Surrogate-model predictions

- Ni2Si (100) (Pnma) deposited on Mo (100) (Im-3m): surrogate r²SCAN+rVV10 interfacial work of separation 5.1 J/m2
- P63/m Si3N4(0001) on P-3m1 Nd2O3(0001): surrogate r²SCAN+rVV10 interfacial work of separation 3.1 J/m2
- Pm-3m MgAg(100) on P63mc CdS(11-20): surrogate r²SCAN+rVV10 (remark: this method failed a lab check: work of separation) interfacial work of separation 1.1 J/m2
- Al3Sc(111) on ZrO2-ended BaZrO3(001) (cubic perovskite structure): surrogate r²SCAN+rVV10 (remark: this method failed a lab check: a work of adhesion's change between two substrates) interfacial work of separation 1.1 J/m2
- Cu(111) on SrHfO3(001) (orthorhombic perovskite structure): surrogate r²SCAN+rVV10 (remark: this method failed a lab check: a work of adhesion's change between two substrates) interfacial work of separation 1.2 J/m2
- Nb3Sn (110) (Pm-3n) deposited on Ir (110) (Fm-3m): surrogate r²SCAN+rVV10 interfacial work of separation 6.4 J/m2
- Ti3AlN (100) (Pm-3m) deposited on Co2MnGa (100) (Fm-3m): surrogate r²SCAN+rVV10 interfacial work of separation 5.4 J/m2
- TaP (101) (I41md) deposited on HfTe2 (0001) (P-3m1): surrogate r²SCAN+rVV10 interfacial work of separation 0.5 J/m2
- NbAu2 (10-11) (P6/mmm) deposited on ScNi2 (100) (Fd-3m): surrogate r²SCAN+rVV10 interfacial work of separation 3.5 J/m2
- CdAs2 (100) (I4122) deposited on CdS (0001)A (P63mc): surrogate r²SCAN+rVV10 interfacial work of separation 0.6 J/m2
- TiAl3 (001) (I4/mmm) deposited on LaCuOS (001) (P4/nmm): surrogate r²SCAN+rVV10 (remark: this method failed a lab check: work of separation) interfacial work of separation 3 J/m2
- TaN (10−11) (ε-TaN structure)–Sc (0001) interface: surrogate r²SCAN+rVV10 (remark: this method has passed no lab check, and failed one on pairs that react) interfacial work of separation 4.1 J/m2